Formula & Space group & System & Method & Remark & Result \\
\hline
(101) LaRuB2 surface & Cmcm, orthorhombic & - & ML-r²SCAN & - & surface energy per unit area 1.41 J/m2 \\
Fe4P6Pt2Rh & P4/m, tetragonal & - & ML-r²SCAN & - & plasma energy 2.42 eV \\
Ba4P2O & C2, monoclinic & - & ML-r²SCAN & - & incompressibility 36.7 GPa \\
Rh3AlN & R-3m & neutral Rh vacancy, Rh-rich & ML-r²SCAN & - & ΔEf 0.95 eV \\
GaAs0.875Sb0.125/Al0.4375Ga0.5625As on InP(001) & - & - & ML-HSE06 with spin–orbit coupling & this method failed a lab check & valence band discontinuity ΔEv (positive if higher in GaAs0.875Sb0.125) 0.33 eV \\
(30-31) HfOsSi surface & P-62m, hexagonal & - & ML-r²SCAN & - & surface energy per unit area 2.56 J/m2 \\
(01-15) Ga3S7 surface & R-3m, rhombohedral & - & ML-r²SCAN & - & adsorption energy E_ads of H at the r2SCAN level -0.39 eV \\
YbPd2Ag3 & P6/mmm, hexagonal & diffusion of interstitial Ag, path: the easiest & ML-r2SCAN on a learned potential's paths & - & E_mig 0.28 eV \\